Machine-learning estimates, not calculations

## ZrW<sub>2</sub>(111) (Fd-3m)/NbTe<sub>2</sub>(20-1) (C2/m) interface
ML-r2SCAN+rVV10 results
W<sub>sep</sub>: 2.43 J m⁻²

## Ca(111) on ZnTiO3(10−14) (ilmenite structure)
ML-r2SCAN+rVV10 results
remark: this method failed a lab check: a work of adhesion's change between two substrates
W<sub>sep</sub>: 1.87 J m⁻²

## ZrSi<sub>2</sub>(021) (Cmcm)/Co(0001) (P6<sub>3</sub>/mmc) interface
ML-r2SCAN+rVV10 results
W<sub>sep</sub>: 3.48 J m⁻²

## Pm-3m TiRu(100) on R32 Ni3S2(10-11)
ML-r2SCAN+rVV10 results
W<sub>sep</sub>: 3.54 J m⁻²

## Sb<sub>2</sub>Te(0001) (P-3m1)/Ag<sub>5</sub>SbS<sub>4</sub>(010) (Cmc2<sub>1</sub>) interface
ML-r2SCAN+rVV10 results
remark: this method failed a lab check: work of separation
W<sub>sep</sub>: 0.33 J m⁻²

## C2/m Ni3Sn4(20-1) on P-3m1 HfS2(0001)
ML-r2SCAN+rVV10 results
remark: this method failed a lab check: work of separation
W<sub>sep</sub>: 0.54 J m⁻²

## Ag(110) (Fm-3m)/V<sub>3</sub>S(110) (I-42m) interface
ML-r2SCAN+rVV10 results
W<sub>sep</sub>: 2.09 J m⁻²

## MgS(100) (Fm-3m)/TlAlF<sub>4</sub>(001) (P4/mmm) interface
ML-r2SCAN+rVV10 results
W<sub>sep</sub>: 0.27 J m⁻²